Predictions of a model fitted to DFT (not simulated directly).

When hexagonal Sn2Ir13La3 in P6/mmm is calculated with ML-r2SCAN, the mean interband ε2 from 800 to 2500 nm is 59.5.